1. HgMo5O11(1 0 0) surface (Pnma), from the bulk band edges: ML-HSE06 IP 6.32 eV
2. RbBF4 (Pnma), (100) surface, from the bulk band edges: ML-r2SCAN IP 8.99 eV
3. K3Ga2(PO4)3(0 1 0) surface (Pna21), from the bulk band edges: ML-r2SCAN IP 6.71 eV
4. K2RbGaP2(0 1 1) surface (Ibam), from the bulk band edges: ML-r²SCAN+rVV10 IP 3.22 eV